These calculated values have been blurred a little, so none is exact.

The approximate HSE06 result for the (+/0) donor level above the valence band of Zr-site La in monoclinic zirconium(IV) oxide (P2$_{1}$/c) (remark: the host may rearrange around La_Zr(+1)) is 0.48 eV.
Our approximate r2SCAN estimate of the (3+/2+) triple donor level above the valence band for Si on the N site complexed with a N vacancy in beta-trisilicon tetranitride (P6$_{3}$/m) is about -0.58 eV.
The predicted (2−/4−) transition level above the valence band for an In vacancy complexed with a F interstitial in cubic diindium trioxide (remark: v_In–F_i(-2) can rearrange into a lower defect; the host may rearrange around v_In–F_i(-2); v_In–F_i(-4) may not be converged; v_In–F_i can rearrange into a lower defect; at or just beyond a band edge in HSE06), using approximate HSE06, is about 2.65 eV.
The approximate HSE06 value of the (2−/4−) transition level above the valence band for O-site C complexed with O-site C in orthorhombic HfO$_{2}$ (hafnium(IV) oxide) (Pca2$_{1}$) (remark: a level of C_O–C_O may be missing) is about 4.67 eV.
The approximate PBE0 prediction for the (4+/3+) transition level above the valence band of O-site N complexed with Zr-site Si in monoclinic zirconium(IV) oxide (remark: N_O–Si_Zr(+4) has rearranged away from the named sites) is about 2.23 eV.
In approximate HSE06, the (+/0) donor level above the valence band associated with a Si vacancy complexed with an O interstitial in zinc-blende SiGe (alloy in an ordered configuration) (remark: v_Si–O_i(0) can rearrange into a lower defect; at or just beyond a band edge in HSE06) is -0.7 eV.
The short answer is that the approximate r2SCAN (+/0) donor level above the valence band for S-site Cl complexed with a S vacancy in 2H-moly disulfide (P6$_{3}$/mmc) (remark: Cl_S–v_S(+1) has its parts in two layers) is about -0.12 eV.
Here the (0/2−) transition level above the valence band for Ge on Al's site next to Mg on Al's site in wurtzite AlN (P63mc) is given by approximate r2SCAN as 4.6 eV.
For N-site C complexed with Al-site Y in AlN (aluminium nitride), we find the approximate PBE0 acceptor ionization energy (0/−) to be 3.16 eV.
Entry for O-site N complexed with Sn-site Nb in rutile tin(IV) oxide (remark: N_O–Nb_Sn(+6) may not be converged; the host may rearrange around N_O–Nb_Sn(+6)): approximate PBE0 (6+/+) transition level above the valence band = 1.12 eV.
Approximate PBE0 | Nb on Hf's site next to Sr on Hf's site in monoclinic HfO2 (P21/c) | (2−/3−) triple acceptor level above the valence band | about 6.1 eV
If approximate PBE0 is used for O-site N complexed with an O vacancy in rhombohedral lanthanum aluminium oxide (remark: N_O–v_O(+6) may not be converged; N_O–v_O(+5) may not be converged), the resulting (6+/5+) transition level above the valence band is about 0.8 eV.
Approximate HSE06 | Si-site Ge complexed with a N vacancy in β-trisilicon tetranitride | acceptor ionization energy (0/−) | 2.7 eV
System: Si-site Ge complexed with Si-site Mg in beta-trisilicon tetranitride (remark: Ge_Si–Mg_Si(-2) is lower with its parts further apart; Ge_Si–Mg_Si(-4) has rearranged away from the named sites; some electrons of Ge_Si–Mg_Si(-4) may be the host's own; Ge_Si–Mg_Si(-4) may not be converged); functional: approximate PBE0; (2−/4−) transition level above the valence band: 5.92 eV.
Based on approximate PBE0, the (3+/2+) triple donor level above the valence band for Al-site C complexed with Al-site Zn in α-aluminum(III) oxide (R$\bar{3}$c) is estimated at about 1.2 eV.
In this work, the (+/0) donor level above the valence band for Sc-site Mg complexed with O-site N in cubic scandium sesquioxide (Ia$\bar{3}$) at the approximate r2SCAN level is 1.6 eV.
